Estimated by a model fitted to DFT

Within ML-r2SCAN+rVV10, R-3m B6As(10-11) on R-3m KBiS2(10-14) is found to have a work of separation of 1.1 J/m².
NiAl(110) in contact with TiO₂(110) (brookite type) was studied in ML-r2SCAN+rVV10 (remark: this method failed a lab check: a work of adhesion's change between two substrates), where its work of separation equals 0.8 J/m².
Within ML-r2SCAN+rVV10, GeO₂(101) [P4₂/mnm] with a V₆C₅(0001) [P3₁12] overlayer (remark: this method failed a lab check: work of separation) is found to have a work of separation of 3.5 J/m².
Within ML-r2SCAN+rVV10, Pb(001) in contact with ZrO₂(−111) (baddeleyite type) (remark: this method failed a lab check: a work of adhesion's change between two substrates) is found to have a work of separation of 0.4 J/m².
HfO₂(111) [Fm-3m] with a BaHCl(001) [P4/nmm] overlayer was studied in ML-r2SCAN+rVV10, where its work of separation equals 0.4 J/m².
Within ML-r2SCAN+rVV10, AuSn(10-10) [P6₃/mmc] with a Ni₂Si(101) [Pnma] overlayer is found to have a work of separation of 2.1 J/m².
Within ML-r2SCAN+rVV10, Co(100) [Fm-3m] with a TiSi(001) [Pnma] overlayer is found to have a work of separation of 3.8 J/m².
Cmcm YSi(010) on P63/m AcCl3(10-10) was studied in ML-r2SCAN+rVV10 (remark: this method failed a lab check: work of separation), where its work of separation equals 0.5 J/m².